ML-r²SCAN+rVV10 with HSE06 band edges gives face-centered cubic Ag(100) on rhombohedral Al$_{6}$Ge$_{5}$(10$\bar{1}$1) (remark: this method failed a lab check) a barrier height Φ$_{Bn}$ of 0.57 eV.
ML-r²SCAN+rVV10 gives Au$_{3}$Bi$_{2}$Sb$_{2}$ in C2/m an estimated band gap of 0.00 eV.
ML-r²SCAN predicts that Al$_{2}$O$_{3}$-Sc$_{2}$O$_{3}$-SiO$_{2}$ glass (molar ratio 29.7:26.6:43.8) (remark: a learned potential made the glass) has an estimated bandgap with tail states of 4.25 eV.
ML-HSE06 + SOC predicts that MgS/In0.3125Al0.375Ga0.3125As0.6875Sb0.3125 on InAs(001) (remark: this method failed a lab check) has a conduction band offset (In$_{0.3125}$Al$_{0.375}$Ga$_{0.3125}$As$_{0.6875}$Sb$_{0.3125}$ relative to MgS) of -0.61 eV.